Surrogate-model predictions

1. D022 NbGa3(101) on top of trigonal tantalum hemicarbide (01-11): ML-estimated r2SCAN+rVV10 work of separation 3.3 J m⁻²
2. Pnma BiF3(100) on Fdd2 Ag2O3(110): ML-estimated r2SCAN+rVV10 work of separation 0.81 J m⁻²
3. orthorhombic ZrPtGe(101) on top of cubic BaNbO3(100): ML-estimated r2SCAN+rVV10 work of separation 1.96 J m⁻²
4. Pm-3m RuAl(110) on P63/mmc MoSe2(0001): ML-estimated r2SCAN+rVV10 (remark: this method failed a lab check: work of separation) work of separation 1.2 J m⁻²
5. P42/mnm CrO2(100) on P63/mmc Ru(0001): ML-estimated r2SCAN+rVV10 work of separation 2.02 J m⁻²
6. hexagonal cadmium sulfide (10-10) on top of cubic cesium fluoride (100): ML-estimated r2SCAN+rVV10 work of separation 0.44 J m⁻²
7. bcc lithium(110) on top of L-Mg2NF(001): ML-estimated r2SCAN+rVV10 (remark: this method failed a lab check: work of separation) work of separation 0.94 J m⁻²
8. tetragonal Ba3In2O6(001) on top of tetragonal magnesium hydride (100): ML-estimated r2SCAN+rVV10 work of separation 0.76 J m⁻²